Sb (01-12) contact to ML SnO; ML-r²SCAN+rVV10 with HSE06 band edges (remark: this method failed a lab check); n-type Schottky barrier 1.90 eV
Al (110) contact to ML PtSe<sub>2</sub>; ML-r²SCAN+rVV10 with HSE06 band edges (remark: this method failed a lab check); n-type Schottky barrier 0.86 eV
PtTe contact to ML PtTe<sub>2</sub>; ML-r²SCAN+rVV10 with HSE06 band edges (remark: this method failed a lab check); n-type Schottky barrier 0.79 eV
ZrSiS contact to ML HfSe<sub>2</sub>; ML-r²SCAN+rVV10 with HSE06 band edges (remark: this method failed a lab check); n-type Schottky barrier 0.28 eV
Ti<sub>2</sub>CCl<sub>2</sub> contact to ML Sb<sub>2</sub>Te<sub>3</sub>; ML-r²SCAN+rVV10 with HSE06 band edges (remark: this method failed a lab check); n-type Schottky barrier 0.23 eV
monolayer InSe on ZrSiTe; ML-r²SCAN+rVV10 with HSE06 band edges (remark: this method failed a lab check); n-type Schottky barrier 0.86 eV
Tl (10-10) contact to ML HfSe<sub>2</sub>; ML-r²SCAN+rVV10 with HSE06 band edges (remark: this method failed a lab check); n-type Schottky barrier 0.18 eV
Mg (10-10) contact to ML α-In<sub>2</sub>Se<sub>3</sub> (tetrahedral In down); ML-r²SCAN+rVV10 with HSE06 band edges (remark: this method failed a lab check); n-type Schottky barrier 0.01 eV
Bi (01-12) contact to ML Bi<sub>2</sub>Te<sub>3</sub>; ML-r²SCAN+rVV10 with HSE06 band edges (remark: this method failed a lab check); n-type Schottky barrier -0.65 eV
VN (100) contact to ML HfSe<sub>2</sub>; ML-r²SCAN+rVV10 with HSE06 band edges (remark: this method failed a lab check); n-type Schottky barrier 0.20 eV
Pd (100) contact to ML BiOBr; ML-r²SCAN+rVV10 with HSE06 band edges (remark: this method failed a lab check); n-type Schottky barrier -0.23 eV
Ni (111) contact to ML MoSi<sub>2</sub>N<sub>4</sub>; ML-r²SCAN+rVV10 with HSE06 band edges (remark: this method failed a lab check); n-type Schottky barrier 0.23 eV
Pd (111) contact to ML GeS; ML-r²SCAN+rVV10 with HSE06 band edges (remark: this method failed a lab check); n-type Schottky barrier 1.07 eV
Ti<sub>2</sub>CCl<sub>2</sub> contact to ML HfSe<sub>2</sub>; ML-r²SCAN+rVV10 with HSE06 band edges (remark: this method failed a lab check); n-type Schottky barrier 0.25 eV
NiTe<sub>2</sub> contact to ML GeS; ML-r²SCAN+rVV10 with HSE06 band edges (remark: this method failed a lab check); n-type Schottky barrier 1.35 eV
Ru (11-20) contact to ML ZrS<sub>3</sub>; ML-r²SCAN+rVV10 with HSE06 band edges (remark: this method failed a lab check); n-type Schottky barrier 0.15 eV
monolayer SnS on CuZn(110); ML-r²SCAN+rVV10 with HSE06 band edges (remark: this method failed a lab check); n-type Schottky barrier 0.97 eV
MoSi<sub>2</sub> (110) contact to ML MoSe<sub>2</sub>; ML-r²SCAN+rVV10 with HSE06 band edges (remark: this method failed a lab check); n-type Schottky barrier 0.55 eV
Hf (0001) contact to ML WS<sub>2</sub>; ML-r²SCAN+rVV10 with HSE06 band edges (remark: this method failed a lab check); n-type Schottky barrier 0.83 eV
In (101) contact to ML GeS; ML-r²SCAN+rVV10 with HSE06 band edges (remark: this method failed a lab check); n-type Schottky barrier 0.81 eV
IrTe<sub>2</sub> contact to ML MoSe<sub>2</sub>; ML-r²SCAN+rVV10 with HSE06 band edges (remark: this method failed a lab check); n-type Schottky barrier 0.98 eV
Ir (111) contact to ML ZrS<sub>2</sub>; ML-r²SCAN+rVV10 with HSE06 band edges (remark: this method failed a lab check); n-type Schottky barrier 0.67 eV
Ag (110) contact to ML SnSe<sub>2</sub>; ML-r²SCAN+rVV10 with HSE06 band edges (remark: this method failed a lab check); n-type Schottky barrier 0.02 eV
Ga (010) contact to ML MoSi<sub>2</sub>N<sub>4</sub>; ML-r²SCAN+rVV10 with HSE06 band edges (remark: this method failed a lab check); n-type Schottky barrier 0.79 eV